Properties predicted by machine learning for materials that may not exist (not simulated directly)

Calculations on Cs7VF12 (P-1) with ML-r²SCAN yield a separation of the two highest valence bands in the VBM spin channel of 0.024 eV.
Calculations on a (10$\bar{1}$)-oriented Ba$_{8}$Bi$_{3}$AsSe$_{2}$ surface (C2, No. 5) with ML-r2SCAN+rVV10 yield a predicted E$_{g}$,surf of 0.89 eV.
Calculations on CuSe4O13 (C2/c) with ML-r2SCAN shifted to the HSE06 gap yield an Abbe coefficient of 40.7.
With ML-r²SCAN, we obtain for BaZr$_{6}$CuGe$_{7}$Ru$_{9}$ (P$\bar{6}$m2, No. 187) a magnetisation μ$_{0M}$ of 0.020 T.
With ML-r2SCAN+rVV10, we obtain for SrIn$_{6}$P$_{2}$S$_{7}$ (P$\bar{3}$1m, No. 162) (T = 300 K) a phonon frequency below which 90% of the heat is carried of 100 cm⁻¹.
Calculations on YCo$_{2}$Zn$_{2}$ (I4/mmm, No. 139) with ML-r²SCAN yield a resistivity–mean free path product along the best axis of 17.1 ×10⁻¹⁶ Ω m².
With ML-r2SCAN+U, we obtain for VCr$_{2}$Ga$_{2}$AgO$_{11}$ (C2/c, No. 15) a predicted min. direct gap of 0.70 eV.
With ML-r²SCAN, we obtain for PdO$_{2}$ (P2$_{1}$2$_{1}$2$_{1}$, No. 19) a polaronic binding energy of a hole of 10.6 meV.
Calculations on PbZn5S6 (C2/m) with ML-r2SCAN+rVV10 yield a band-gap shift per unit pressure of -21 meV/GPa.
Calculations on In2RhZn7 (P-4m2) with ML-r²SCAN yield a density of states at the Fermi energy including spin-orbit interaction of 0.333 per eV per atom.
Calculations on C3Bi2N2 (R-3m) with ML-r²SCAN yield a cell volume per atom of 18.9 Å³ per atom.
Calculations on Mn$_{3}$Ni$_{8}$Pd$_{3}$Ru$_{4}$ (Immm, No. 71) with ML-r²SCAN yield a DOS at E$_{F}$ of 0.80 per eV per atom.
With ML-r2SCAN+U+rVV10, we obtain for the (001) surface of BaFe2F8 (C2) (from the bulk band edges) an E$_{vac}$ − E$_{CBM}$ of 5.36 eV.
Calculations on La$_{2}$Mg$_{6}$Zn$_{3}$Ag$_{5}$ (Cmme, No. 67) with ML-r²SCAN yield a reflectance (λ = 633 nm) of 70.2 %.
Calculations on V$_{8}$In$_{2}$Ga (Immm, No. 71) with ML-r²SCAN yield a light transmittance τ$_{v}$ of a 10 nm layer of 16.9 %.
With ML-HSE06, we obtain for the (10-12) surface of ScAl3C3 (P63/mmc) (from the bulk band edges) an E$_{vac}$ − E$_{CBM}$ of 3.64 eV.
With ML-r²SCAN, we obtain for Mg$_{2}$TiN$_{3}$ (I4/mmm, No. 139) a single-crystal elastic constant C12 of 129 GPa.
With ML-r2SCAN+rVV10 with HSE06 band edges, we obtain for R-3m LiRhO2(10-14) on P63/mmc MoSe2(0001) a conduction-band edge of LiRhO$_{2}$ above that of MoSe$_{2}$ of 1.71 eV.
Calculations on BaMg2C2O7 (Pnma) with ML-r²SCAN yield a largest phonon DOS gap of 306 cm⁻¹.
With ML-r2SCAN with HSE06's shift, we obtain for melt-quenched amorphous Ti$_{33.9}$O$_{62.8}$N$_{3.3}$ (remark: a learned potential made the glass; this method failed a lab check) a refractive index at 633 nm of 2.496.
With ML-r²SCAN, we obtain for Y$_{4}$Pt$_{3}$Ag (Pm, No. 6) a bulk/shear modulus ratio of 3.14.
Calculations on Ag6Fe2SnS8 (P-4m2) with ML-r²SCAN yield a separation of the two highest valence bands in the VBM spin channel of 0.019 eV.
With ML-r²SCAN, we obtain for CaAgAl$_{2}$ (R$\bar{3}$m, No. 166) a ρλ of 18.5 ×10⁻¹⁶ Ω m².
With ML-r²SCAN, we obtain for La$_{2}$Ir$_{4}$Ge$_{3}$Si (P$\bar{4}$m2, No. 115) a reflectivity at the bottom of the spectral dip of 41.5 %.